Properties predicted by machine learning for real and hypothetical materials:

the NbTaTiHf(101) surface [P4mm, #99] was studied in ML-r²SCAN, where its E_vac − E_F equals 3.67 eV.